Values estimated by a neural network for materials that may not exist (not simulated directly)

glassy Co52P31Fe17 | ML-r2SCAN meta-GGA (remark: a learned potential made the glass) | formation energy: -0.22 eV/atom